Surrogate-model predictions

We ran surrogate r2SCAN+rVV10 on R-3m RbHoSe2(0001) on Cmm2 V2MoO8(010) and found that its work of separation is 0.6 J/m².
We ran surrogate r2SCAN+rVV10 on Th(110) on CdCN2(01-12) (remark: this method failed a lab check: work of separation) and found that its work of separation is 1.5 J/m².
We ran surrogate r2SCAN+rVV10 on Ti2AlC(0001) on AlInP2(100) [zincblende (110)] (remark: this method failed a lab check: work of separation) and found that its work of separation is 3 J/m².
We ran surrogate r2SCAN+rVV10 on NbP(101) on WB(001) and found that its work of separation is 3.5 J/m².
When I4/mcm CuAl2(211) on Pnnm PtGe2(110) is calculated with surrogate r2SCAN+rVV10, the work of separation is 1.7 J/m².
When KCl(001) with a NiAl(110) overlayer is calculated with surrogate r2SCAN+rVV10 (remark: this method failed a lab check: a work of adhesion's change between two substrates), the work of separation is 0.3 J/m².
We ran surrogate r2SCAN+rVV10 on WSi2(110) on hexagonal CdSe(0001)A (remark: this method failed a lab check: work of separation) and found that its work of separation is 1.5 J/m².
When Ni2B(101) with a Co(0001) overlayer is calculated with surrogate r2SCAN+rVV10 (remark: this method has passed no lab check, and failed one on pairs that react), the work of separation is 4.1 J/m².
We ran surrogate r2SCAN+rVV10 on Ba2ZnO3(001) on NdN(100) and found that its work of separation is 1 J/m².
We ran surrogate r2SCAN+rVV10 on Pd3S(001) on Ti2GaN(0001) and found that its work of separation is 4.5 J/m².
When Ti2GaN(0001) on ZnAl2O4(111) is calculated with surrogate r2SCAN+rVV10 (remark: this method failed a lab check: work of separation), the work of separation is 3.6 J/m².
When LaPt2(110) on RbLaO2(10-14) is calculated with surrogate r2SCAN+rVV10 (remark: this method failed a lab check: work of separation), the work of separation is 1 J/m².